Surrogate-model predictions

Pm-3n W (111) on top of P-3m1 Sb2Te (0001); ML-r2SCAN+rVV10; work of separation 3.3 J m-2
Fm-3m Pt (111) on top of Pm-3m MgPd (111); ML-r2SCAN+rVV10; work of separation 3.5 J m-2
C2/m As2Te3(201) on F-43m GaSb(110); ML-r2SCAN+rVV10; work of separation 0.3 J m-2
P4/mmm TiAlN2 (001) [rock salt (100)] on top of Pna2_1 BiInO3 (110); ML-r2SCAN+rVV10 (remark: this method failed a lab check: work of separation); work of separation 1.7 J m-2
Ti (0001)–LiCl (001) interface; ML-r2SCAN+rVV10 (remark: this method failed a lab check: a work of adhesion's change between two substrates); work of separation 0.6 J m-2
Pm-3m KMgF3 (100) on top of I-42d CaGeN2 (001); ML-r2SCAN+rVV10; work of separation 1.3 J m-2
Pmmn TaNi3 (010) on top of P-4m2 CdZnTe2 (112) [zincblende (110)]; ML-r2SCAN+rVV10 (remark: this method failed a lab check: work of separation); work of separation 2.3 J m-2
P2_1/m Pt6Si5 (001) on top of I4_1/amd LuVO4 (100); ML-r2SCAN+rVV10 (remark: this method failed a lab check: work of separation); work of separation 1.1 J m-2
Pt (111)–Ta2Si (101) interface; ML-r2SCAN+rVV10 (remark: this method has passed no lab check, and failed one on pairs that react); work of separation 5.2 J m-2
Pm-3m TaIr3 (111) on top of F-43m CdTe (111)B; ML-r2SCAN+rVV10 (remark: this method failed a lab check: work of separation); work of separation 1.9 J m-2
Pm-3m BaZrO3 (100) on top of Pca2_1 PtGeSe (010); ML-r2SCAN+rVV10; work of separation 0.7 J m-2
Ir(001) on VN(001) (rock salt structure); ML-r2SCAN+rVV10 (remark: this method has passed no lab check, and failed one on pairs that react); work of separation 3.2 J m-2
Pm-3m PrMg (110) on top of Fm-3m TaC (100); ML-r2SCAN+rVV10; work of separation 2.2 J m-2
R-3m BaTiF6 (11-20) on top of I4/mmm OsAl2 (001); ML-r2SCAN+rVV10; work of separation 1.1 J m-2
P6/mmm ThIr5 (10-10) on top of Pm-3m SrMnO3 (110); ML-r2SCAN+rVV10 (remark: this method failed a lab check: work of separation); work of separation 2.8 J m-2
C2/m As2Te3 (201) on top of R-3m RbTmO2 (10-14); ML-r2SCAN+rVV10; work of separation 0.4 J m-2